{"compound": "Ni2MnTe3", "space_group": "P2_1/m, No. 11", "method": "ML-r2SCAN+rVV10", "modulus of rigidity [GPa]": 17.1}
{"compound": "La2AlZnIn2", "space_group": "Amm2, No. 38", "method": "ML-r2SCAN", "plasma frequency ωp [eV]": 2.69}
{"compound": "junction between InxGa1−xAs (x = 0.5625) and Al0.375Ga0.625As0.3125Sb0.6875, coherently strained to (001)-oriented InP", "method": "ML-HSE06 with spin–orbit coupling", "remark": "this method failed a lab check", "electron barrier from the first layer into the second layer [eV]": 0.97}
{"compound": "(201) ScSb3Se6 surface", "space_group": "P2_1/m, No. 11", "method": "ML-r2SCAN+rVV10", "surface energy σ [J m⁻²]": 0.27}
{"compound": "ZnV2O6 (zinc metavanadate)", "space_group": "C2/m, No. 12", "system": "at 300 K", "method": "ML-r2SCAN+U", "phonon thermal conductivity of the isotopically pure crystal [W m-1 K-1]": 3.3}
{"compound": "KAcNb2O7", "space_group": "P4/mmm, No. 123", "method": "ML-HSE06", "predicted band gap Eg [eV]": 3.03}
{"compound": "SrMnWO6", "space_group": "P2/c", "system": "Mn migration by the interstitial mechanism, charge: 2, path: the easiest", "method": "ML-r2SCAN+U on a learned potential's paths", "diffusion barrier [eV]": 1.34}
{"compound": "(110) LiSc7Zn8 surface", "space_group": "Pm-3m, No. 221", "method": "ML-r2SCAN", "surface energy σ [J m⁻²]": 1.43}